Estimates from a network trained on simulations for known or invented materials (not simulated directly).

compound	symmetry	case	theory	remark	result
amorphous Hf59Sc23H18 oxide	-	-	ML-r²SCAN	a learned potential made the glass	ε(0) 18
non-crystalline tantalum boron oxide (B/(Ta+B) = 0.29)	-	-	ML-r2SCAN+rVV10	a learned potential made the glass	volumetric mass density 6.3 g/cm^3
Th2GeC	R-3m	-	ML-r²SCAN	-	bulk modulus B 103 GPa
Mg$_{3}$In$_{2}$Se$_{6}$	C2/m	(20$\bar{1}$) surface plane	ML-r²SCAN	-	ionization potential 5.8 eV
In0.4375Al0.5625As0.25P0.75/AlP on In0.375Al0.625As(001)	-	-	ML-HSE06 with spin–orbit coupling	this method failed a lab check	valence band step from AlP to In$_{0.4375}$Al$_{0.5625}$As$_{0.25}$P$_{0.75}$ 0.1 eV
RbAcTiS$_{4}$	P2$_{1}$/m	S on the Ti site	ML-HSE06	further charges may be stable	trap level E$_{t}$ − E$_{v}$ (+/0) 0.9 eV
amorphous Cu70Al23Bi7 oxide	-	-	ML-r²SCAN	a learned potential made the glass	ε(0) 13
KAs$_{3}$O$_{9}$	C2/m	-	ML-r2SCAN+U	-	average electron effective mass 0.6 m0
cubic BaSe(100) contacted by tetragonal NbP(001)	-	-	ML-r2SCAN+rVV10 with HSE06 band edges	this method failed a lab check	n-type SBH 0.2 eV
TmRuSi	Pnma	(011) surface	ML-r2SCAN+D4	-	work function Φ 3.1 eV
monoclinic ScNbO$_{4}$(110)/tetragonal AgAlS$_{2}$(101) heterointerface	-	-	ML-r2SCAN+rVV10 with HSE06 band edges	-	valence band step from AgAlS$_{2}$ to ScNbO$_{4}$ -2.7 eV
La$_{3}$Cu$_{2}$AmO$_{8}$	P4mm	-	ML-HSEsol	-	formation energy per atom -2.7 eV per atom
MoIr/3C-SiC(110) contact	-	-	ML-r²SCAN	-	areal energy density of the interface 2.2 J m-2
non-crystalline NbCaON (33.1 at.% Nb, 1.7 at.% Ca, 26.7 at.% O and 38.5 at.% N)	-	-	ML-r2SCAN+rVV10	a learned potential made the glass	Young's modulus 126 GPa
β-(Al$_{0.75}$Ga$_{0.25}$)$_{2}$O$_{3}$/β-Al$_{1.25}$In$_{0.25}$Ga$_{0.5}$O$_{3}$, strained to β-AlGaO$_{3}$ ($\bar{2}$01)	-	-	an ML model of a dielectric-dependent hybrid with spin–orbit coupling	this method failed a lab check	valence band step from β-Al$_{1.25}$In$_{0.25}$Ga$_{0.5}$O$_{3}$ to β-Al$_{1.5}$Ga$_{0.5}$O$_{3}$ -0.4 eV
Ge$_{6}$H$_{12}$AsON$_{3}$	P$\bar{1}$	-	ML-r2SCAN+rVV10	-	hole eff. mass 2.1 m0
1L-α-In$_{2}$Se$_{3}$ (tetrahedral In down) on a NbN(100) electrode	-	-	ML-r2SCAN+rVV10	-	unrelaxed work of separation W$_{sep}$ 1.5 J m-2
TiAl(101) on KBr(110) (rock salt structure)	-	-	ML-r2SCAN+rVV10	this method failed a lab check	work of separation (WoS) 0.5 J m-2
non-crystalline yttrium silicon oxide (Si/(Y+Si) = 0.18)	-	-	ML-r²SCAN	a learned potential made the glass	ε(0) 16
non-crystalline Ge–As–Sb–Te (20 at.% Ge, 24 at.% As, 26 at.% Sb and 30 at.% Te)	-	-	ML-r2SCAN with HSE06's shift	a learned potential made the glass; this method failed a lab check	predicted Tauc gap 0.4 eV
ZrCr2 on β-Ga2O3(100)	-	-	ML-r2SCAN with HSE06 band edges	this method failed a lab check	n-type SBH 0.2 eV
amorphous C40H33Fe27 at 2.629 g/cm³	-	-	ML-r2SCAN+rVV10	a learned potential made the glass	formation energy 0.4 eV per atom
Cs$_{2}$As$_{5}$BrF$_{16}$	R3	-	ML-r²SCAN	-	predicted energy gap 5.2 eV
amorphous Co69W24Hf7	-	-	ML-r²SCAN	a learned potential made the glass; the modulus is about 15% above a fully relaxed glass's	Young's modulus 177 GPa